Ba6SnMo2F24 (P21/m, No. 11) by ML-r2SCAN+U -> hole density of states mass 13.7 m_e
CaCd4S5 (P2/c, No. 13) by ML-DFT (r2SCAN) -> hole density of states mass 2.00 m_e
Si16H13ClN2O4Se (P-1, No. 2) by ML-r2SCAN+rVV10 -> hole density of states mass 4.5 m_e
Cs2BaSrF6 (P21/c, No. 14) by ML-DFT (r2SCAN) -> hole density of states mass 18.3 m_e
ScRhSe3O9 (P-1, No. 2) by ML-DFT (r2SCAN) -> hole density of states mass 7.7 m_e
Cs2VO(Sb2O7) (Pnma, No. 62) by ML-r2SCAN+U -> hole density of states mass 13.1 m_e
Er2Te2Se (Ima2) by ML-DFT (r2SCAN) -> hole density of states mass 0.53 m_e
LaCu3Se3 (R-3, No. 148) by ML-DFT (r2SCAN) -> hole density of states mass 1.36 m_e
Sr4Nb3FeO13 (Fmm2, No. 42) by ML-DFT (r2SCAN) -> hole density of states mass 4.4 m_e
CH5SeOBr3 (P1) by ML-r2SCAN+rVV10 -> hole density of states mass 2.61 m_e
BaInFeO4 (Pnma, No. 62) by ML-r2SCAN+U -> hole density of states mass 6.1 m_e
BaSeI (Immm, No. 71) by ML-r2SCAN+rVV10 -> hole density of states mass 3.48 m_e
TlAc(SeO3)2 (R-3, No. 148) by ML-DFT (r2SCAN) -> hole density of states mass 3.49 m_e
CuPdCl6 (C2/m, No. 12) by ML-r2SCAN+rVV10 -> hole density of states mass 5.4 m_e
C11H11BrCo3 (P21, No. 4) by ML-r2SCAN+rVV10 -> hole density of states mass 12.7 m_e
LiLaCdTeO6 (P2221, No. 17) by ML-r2SCAN+rVV10 -> hole density of states mass 8.7 m_e
Ca3CuTe9P3Au2 (P3, No. 143) by ML-r2SCAN+rVV10 -> hole density of states mass 2.01 m_e
Li2Ca2Si4O11 (P-1) by ML-DFT (r2SCAN) -> hole density of states mass 10.1 m_e
NiSrW2O8 (I-4m2, No. 119) by ML-DFT (r2SCAN) -> hole density of states mass 8.4 m_e
K2SnSe2S (C2/m, No. 12) by ML-r2SCAN+rVV10 -> hole density of states mass 3.00 m_e
sphene (calcium titanium silicate) (C2/c, No. 15) by ML-DFT (r2SCAN) -> hole density of states mass 6.9 m_e
C17H15BrCl2O3 (P-1, No. 2) by ML-r2SCAN+rVV10 -> hole density of states mass 9.1 m_e
TlKCa2Cl6 (P2/c, No. 13) by ML-r2SCAN+rVV10 -> hole density of states mass 5.0 m_e
Sr11H20Cl2GeAs2 (Cc, No. 9) by ML-r2SCAN+rVV10 -> hole density of states mass 6.4 m_e